All values below are estimates from a machine-learned model of what the named method would give, not calculations or measurements. Some random noise has been added.

Surrogate r2SCAN+rVV10 puts the work of separation after relaxation for Ru(0001) bonded to In$_{2}$O$_{3}$(0001) (corundum structure) with an amount of C equivalent to 2/3 ML in between (remark: this method failed a lab check: a work of adhesion's change between two substrates) at 2.3 J/m^2.
What does surrogate r2SCAN give for the relaxed work of adhesion of Sn(100)/LiTaO$_{3}$(10$\bar{1}$0) (lithium niobate structure) with H at an areal density of 4.3 nm^-2 between film and substrate (remark: not checked against measurements)? 0.1 J/m^2.
The surrogate HSE06 binding energy (drop in energy from two distant neutral defects to one neutral pair) for Au on the Mo sublattice and a single Ru adatom side by side in single-layer MoSe$_{2}$ is about 3.5 eV.
Density functional theory with surrogate HSE06 puts the binding energy (positive if they attract) (between neutral defects) for a W–O defect pair (W_i–O_i) in cubic zinc telluride at about 3.22 eV.
